Estimated by a model fitted to DFT

1. F4̄3m ZnTe(110) deposited on P4/nmm NaMgAs(001): estimated r²SCAN+rVV10 work of separation (WoS) 0.2 J m-2
2. P6̄m2 TaN(101̄0) deposited on Pm3̄m ScPd₃(110): estimated r²SCAN+rVV10 work of separation (WoS) 2.4 J m-2
3. Pmmn RuB₂(001) deposited on Im3̄m V(110): estimated r²SCAN+rVV10 work of separation (WoS) 4.9 J m-2
4. P21212 Pd7Se4(010) on P63/mmc Ti2GaN(0001): estimated r²SCAN+rVV10 work of separation (WoS) 4.2 J m-2
5. interface between Au(111) and CaZrO₃(001) (orthorhombic perovskite type): estimated r²SCAN+rVV10 (remark: this method failed a lab check: a work of adhesion's change between two substrates) interfacial cleavage energy 0.9 J m-2
6. P4/mmm CoPt(001) deposited on Fm3̄m ZrN(100): estimated r²SCAN+rVV10 work of separation (WoS) 3 J m-2
7. P6₃/mmc AlTi₄N₃(0001) deposited on Pm3̄m TiIr₃(110): estimated r²SCAN+rVV10 work of separation (WoS) 5.9 J m-2
8. interface between Co(0001) and PbO(001) (litharge type): estimated r²SCAN+rVV10 (remark: this method failed a lab check: a work of adhesion's change between two substrates) interfacial cleavage energy 1 J m-2
9. Im3̄m Cr(100) deposited on Im3̄m Nb(100): estimated r²SCAN+rVV10 work of separation (WoS) 3.4 J m-2
10. Pnma Ir₂Si(100) deposited on I4/mmm NbGa₃(001): estimated r²SCAN+rVV10 work of separation (WoS) 4.6 J m-2
11. Ibam Ba₂ZnSb₂(110) deposited on R3̄m NaYS₂(0001): estimated r²SCAN+rVV10 work of separation (WoS) 0.7 J m-2
12. Im3̄m Mo(110) deposited on P3̄m1 La₂O₂Se(0001): estimated r²SCAN+rVV10 (remark: this method failed a lab check: work of separation) work of separation (WoS) 1.5 J m-2
13. Cmc2₁ K₂S₃(100) deposited on Pnma Ca₂Si(011): estimated r²SCAN+rVV10 work of separation (WoS) 1.6 J m-2
14. Pm3̄m ScAl₃(110) deposited on Pm3̄m YbPd(110): estimated r²SCAN+rVV10 work of separation (WoS) 2.4 J m-2
15. P63/mcm Hf5Si3(10-10) on P4/nmm BiOF(001): estimated r²SCAN+rVV10 (remark: this method failed a lab check: work of separation) work of separation (WoS) 2.3 J m-2
16. Im-3m W(100) on P3121 GeO2(10-11): estimated r²SCAN+rVV10 (remark: this method failed a lab check: work of separation) work of separation (WoS) 3.4 J m-2
17. I4₁md NbAs(001) deposited on P6₃/mmc AuSn(101̄0): estimated r²SCAN+rVV10 work of separation (WoS) 2.8 J m-2
18. Pm3̄m PrMg(100) deposited on Fm3̄m ScS(100): estimated r²SCAN+rVV10 work of separation (WoS) 1.2 J m-2
19. P6̄2m TaN(101̄0) deposited on P4/mmm NbRu(110): estimated r²SCAN+rVV10 work of separation (WoS) 4.6 J m-2
20. Pbcn V₂C(110) deposited on P4₁32 Ta₃Al₂C(110): estimated r²SCAN+rVV10 work of separation (WoS) 5.2 J m-2
21. Fd-3m NdPt2(111) on P63/mmc Ti3SiC2(0001): estimated r²SCAN+rVV10 work of separation (WoS) 4.2 J m-2
22. interface between CuZn(110) and Si-terminated La₂SiO₅(010) (X1 oxyorthosilicate type): estimated r²SCAN+rVV10 (remark: this method failed a lab check: a work of adhesion's change between two substrates) interfacial cleavage energy 0.7 J m-2
23. P1̄ Nb₂Se₉(001) deposited on Pbca PdSe₂(001): estimated r²SCAN+rVV10 work of separation (WoS) 0.2 J m-2
24. R3̄m Bi(011̄2) deposited on Fd3̄m LuIr₂(100): estimated r²SCAN+rVV10 work of separation (WoS) 2.3 J m-2